# Machine-learning estimates for materials that may not exist (not simulated directly)

According to ML-r²SCAN, amorphous zinc germanium gallium aluminum oxide (Ge/(Zn+Ge+Ga+Al) = 0.25, Ga/(Zn+Ge+Ga+Al) = 0.06, Al/(Zn+Ge+Ga+Al) = 0.03) (remark: a learned potential made the glass) has a static dielectric constant of 11.3. At the ML-r²SCAN level, Ga2BS4 [R-3m] shows an electronic permittivity by r2SCAN of 5.69. At the ML-r2SCAN with HSE06 band edges level, Mg2Au/ZnO (0001) (remark: this method failed a lab check) shows an electron barrier of -0.51 eV. According to ML-r2SCAN+rVV10, a-SrSiON (46.7 at.% Sr, 4.1 at.% Si, 37.9 at.% O and 11.3 at.% N) (remark: a learned potential made the glass) has a formation energy of -2.39 eV/atom. At the ML-r2SCAN with HSE06 band edges level, H at an interstitial site in Ca2MnAl3GaSi3S14 [Cmc21] (in the growth that favours it most) (remark: further charges may be stable) shows a formation energy with Fermi level in mid gap of 1.43 eV. At the ML-r²SCAN level, Ba2La5Zn15Ge2 [P-3m1] shows a formation energy of -0.39 eV/atom. At the ML-r²SCAN level, CaBi2Te4 [R-3m] shows a mean linear thermal expansion at 300 K of 14.9 ppm/K. At the ML-r2SCAN and r2SCAN+rVV10 level, Mg5Zn15Te12S8 [C2/c] shows an electronic permittivity of 6.35. At the ML-r2SCAN+rVV10 with HSE06 band edges level, a Sc atom occupying an In lattice site in InGaAlSb3 [Imm2] (remark: further charges may be stable) shows a transition level above valence band (0/-1) of 1.03 eV. According to ML-HSE, a Bi vacancy defect in ErBi2O4I [P4/mmm] (remark: further charges may be stable; 4f levels left out) has a transition level above valence band (+1/0) of 0.47 eV. At the ML-r2SCAN+rVV10 level, a-Se-As-S (26 at.% As and 16 at.% S, balance Se) (remark: a learned potential made the glass) shows a formation energy of 0.01 eV/atom. At the ML-r²SCAN level, the HfMnGa(10-12) surface [P63/mmc] shows an adsorption energy of SH by r2SCAN of -2.20 eV. According to ML-PBEsol+U, SnVO4 [Cmmm] (remark: without LO-TO splitting) has a highest zone-center phonon frequency of 774 cm-1. At the ML-r²SCAN level, the (110) surface of CsAuSi2I6 [Pa-3] shows a surface energy of 0.06 J/m2. At the ML-HSE level, CdZn3Se4 [P63mc] shows an electronic permittivity of 6.01. At the ML-HSE level, a P atom occupying a Si lattice site in Si2SeS3 [Cm] (remark: further charges may be stable) shows a transition level above valence band (+1/0) of 1.86 eV.